Surrogate-model predictions

a BP(110)/Mg3Sb2(01-11) stack was studied in surrogate r²SCAN+rVV10, where its ideal work of separation (W_sep) equals 0.94 J/m².
a Ta(110)/KH(110) stack was studied in surrogate r²SCAN+rVV10 (remark: this method failed a lab check: work of separation), where its ideal work of separation (W_sep) equals 1.12 J/m².
Within surrogate r²SCAN+rVV10, a PtCoO2(0001)/Fe3Si(111) stack is found to have an ideal work of separation (W_sep) of 5.67 J/m².
Within surrogate r²SCAN+rVV10, Ta(110) on a Nb2O5(110) substrate (remark: this method failed a lab check: a work of adhesion's change between two substrates) is found to have a separation work of 2.54 J/m².
a NbRu(110)/Ba2ZrS4(001) stack was studied in surrogate r²SCAN+rVV10 (remark: this method failed a lab check: work of separation), where its ideal work of separation (W_sep) equals 1.66 J/m².
Y(0001) on an YOF(0001) substrate was studied in surrogate r²SCAN+rVV10 (remark: this method failed a lab check: a work of adhesion's change between two substrates), where its separation work equals 0.85 J/m².
R-3m MgAl2Se4(0001) on Pm-3m PbTiO3(100) was studied in surrogate r²SCAN+rVV10, where its ideal work of separation (W_sep) equals 0.34 J/m².
Within surrogate r²SCAN+rVV10, a TiRu(100)/CuBSe2(101) stack (remark: this method failed a lab check: work of separation) is found to have an ideal work of separation (W_sep) of 2.85 J/m².
Within surrogate r²SCAN+rVV10, a Co2Si(001)/SrH2(100) stack (remark: this method failed a lab check: work of separation) is found to have an ideal work of separation (W_sep) of 1.59 J/m².
Sr(111) on CeO2(110) (fluorite structure) was studied in surrogate r²SCAN+rVV10 (remark: this method failed a lab check: a work of adhesion's change between two substrates), where its separation work equals 2.18 J/m².
Within surrogate r²SCAN+rVV10, a HfIr3(110)/Ca3SnO(110) stack (remark: this method failed a lab check: work of separation) is found to have an ideal work of separation (W_sep) of 2.62 J/m².
Fm-3m LaMg3(110) on Fm-3m YB12(110) was studied in surrogate r²SCAN+rVV10, where its ideal work of separation (W_sep) equals 3.91 J/m².